Calculated results with some random noise added

approximate HSE06 predicts that F on O's site next to F on O's site in monoclinic ZrO2 [P21/c] (remark: at or just beyond a band edge in HSE06) has a transition level below conduction band (0/-1) of 0.08 eV.
approximate HSE06 predicts that Al on Hf's site next to Zr on Hf's site in HfO2 [Pca21] (remark: the host may rearrange around Al_Hf–Zr_Hf(+2)) has a transition level below conduction band (+2/+1) of 6.2 eV.
approximate HSE06 gives the F-B pair (F_{i}–B_{C}) in 4H-SiC (remark: B_C–F_i(+4) may not be converged) a transition level below conduction band (+4/+2) of 3.14 eV.